All values below are estimates from a machine-learned model of what the named method would give, not calculations or measurements. Some random noise has been added.

With exchange and correlation described by ML-estimated HSE, the complex binding energy (isolated defects minus complex) for neutral pair from neutral constituents for the Pt interstitial paired with a substitutional Bi impurity (Ptᵢ–Bi_{Ge}) in diamond-cubic Ge is 0.21 eV.
At the ML-estimated HSE level, the association energy for neutral defects (positive means attraction) for a Li–Zr defect pair (Li_Ge–Zr_i) in diamond-cubic germanium (Fd-3m) is 2.6 eV.
[ML-estimated HSE] The total binding energy for a single BeTeV defect in α-germanium (remark: all defects neutral) is about 3.4 eV.
Within ML-estimated HSE, the E_bind (neutral pair from neutral constituents, > 0 is attractive) for Co on Ge's site next to Zr on Si's site in zinc-blende SiGe (F-43m, an ordered alloy) comes to 1.7 eV.
Note on a substitutional Se impurity paired with a substitutional Ag impurity (Se_Ge–Ag_Ge) in diamond-cubic germanium: binding energy of the complex for neutral pair from neutral constituents (isolated defects minus complex) with ML-estimated HSE is 1.89 eV.
With ML-estimated HSE, the binding energy of the complex (neutral pair from neutral constituents, energy cost of separating the pair) for a complex of substitutional Mg and Mn in an interstitial position in Si-I is 2.1 eV.
The value we adopt for the ML-estimated HSE Eb (positive = bound) for neutral pair from neutral constituents of indium on the germanium site complexed with a nickel interstitial defect in zinc-blende Si0.5Ge0.5 (atomically ordered alloy) is 1.6 eV.
In ML-estimated HSE, the full dissociation energy (cost of separating the cluster into a vacancy and individual dopants, all neutral) associated with a complex of one vacancy and three Al and one Si on adjoining lattice sites in α-germanium is 1.2 eV.
Using ML-estimated HSE, we find that the E$_{bind}$ (neutral defects, energy cost of separating the pair) for Cd on Ge's site next to interstitial Cr in zinc-blende SiGe (F-43m, an ordered alloy) is 2.02 eV.
